Note: every value here is a machine-learned estimate of the named method's result; none was calculated or measured. Some random noise has been added.

The value we adopt for the surrogate HSE06 total binding energy of a single GeTeV defect in silicon (remark: all defects neutral) is 3.5 eV.
Surrogate HSE06 defect-pair binding energy (all species neutral, positive for attraction) for Co on a host lattice site as a nearest neighbour of one Li atom in an interstitial position in silicon: 1.75 eV.
Our surrogate HSE06 estimate of the neutral-interstitial binding energy for interstitial Ti attached to a vacancy decorated with one Al on adjacent substitutional sites in Si (Fd-3m) is about 2.5 eV.
As for Br occupying one Si site and a monovacancy side by side in Si (Fd-3m), the pair binding strength (energy by which the neutral pair lies below its separate neutral constituents) with surrogate HSE06 comes out at about 3.05 eV.
The total neutral-cluster binding energy obtained with surrogate HSE06 for the dopant-decorated vacancy In3BiV in silicon is 6.8 eV.
According to surrogate HSE06, the interstitial trapping energy (energy before capture minus energy after, neutral charge states throughout) for the complex formed when one C atom in an interstitial position joins a cluster of one Al substituted next to a vacancy in Ge equals 4.6 eV.
Q: What is the surrogate HSE06 total neutral-cluster binding energy for the Ge2Sn2V complex in Si (Fd-3m)? A: 2.4 eV.
[surrogate HSE06] The interstitial trapping energy for Ge (Fd-3m) containing an interstitial Zn atom attached to a cluster of four N substituted next to a vacancy (remark: all defects neutral) is 1.8 eV.
Surrogate HSE06 puts the neutral-pair binding energy (positive when the pair is more stable than its separate neutral parts) for a complex of N at a site normally held by Si and an extra O atom between lattice sites at nearest-neighbour separation in SiGe, ordered as zinc blende (the real alloy is random) at about 1.2 eV.
For the defect in silicon made by adding an extra O atom between lattice sites to the P4V complex, surrogate HSE06 gives the trapping energy (energy released when the neutral cluster binds one more neutral interstitial) as about 0.1 eV.
Density functional theory with surrogate HSE06 puts the neutral-pair binding energy (positive when the pair is more stable than its separate neutral parts) for the In-on-Si substitution and the Ba-on-Si substitution side by side in Si (Fd-3m) at 1.04 eV.
Here the neutral-pair binding energy for substitutional Ba on the Si site in the first coordination shell of a single La atom replacing Ge in SiGe, ordered as zinc blende (the real alloy is random) is given by surrogate HSE06 as 2.2 eV.
Our surrogate HSE06 estimate of the pair binding energy (neutral charge states, negative if unbound) for the nearest-neighbour pair of one Nb atom in an interstitial position and the Li-on-Ge substitution in SiGe, ordered as zinc blende (the real alloy is random) is 2.4 eV.
Method: surrogate HSE06; property: binding energy (energy released when two neutral defects form a neutral pair); structure: a pair of adjacent defects in SiGe, ordered as zinc blende (the real alloy is random) comprising one Mg atom in place of a host Ge atom and Pt occupying one Ge site; value: about 0.9 eV.
With the surrogate HSE06 functional, the total vacancy-dopant binding energy for a single Mg3PV defect in Ge (remark: all defects neutral) works out to 4.01 eV.
